None of the values below was calculated or measured; each is a machine-learned estimate of what the named method would yield. Some random noise has been added.

Within ML-predicted DFT-r2SCAN, the relaxed separation energy per unit area for Ta(110)/HfO2(001) (tetragonal zirconia structure) with an amount of zirconium equivalent to 0.30 ML between film and substrate (remark: not checked against measurements) comes to 1.42 J m⁻².
The ML-predicted DFT-HSE06 value of the total vacancy-dopant binding energy for the dopant-decorated vacancy MgTeV in Si (remark: all defects neutral) is 5.4 eV.
The predicted work of separation after relaxation for Ir(111)/ZrO2(-111) (baddeleyite structure) with 4.5e14 atoms/cm² of magnesium between film and substrate (remark: this method failed a lab check: a work of adhesion's change between two substrates), using ML-predicted r²SCAN+rVV10, is 1.7 J m⁻².
ML-predicted DFT-HSE06 predicts the binding energy Eb for neutral defects (positive if bound) for a Ba–Ga defect pair (Ba_Si–Ga_Si) in Si to be 1.11 eV.
The pairing energy (positive if bound) for neutral pair from neutral constituents obtained with ML-predicted DFT-HSE06 for a pair made of a vanadium interstitial defect and Cr substituting for Ga in zincblende GaSb is 2.29 eV.
The impurity-modified work of separation that ML-predicted r²SCAN+rVV10 assigns to the Pd(001)/W2C(111) (ζ-Fe2N type) interface after the addition of fluorine at 0.50 monolayer coverage (remark: this method has passed no lab check, and failed one on pairs that react) is about 1.0 J m⁻².
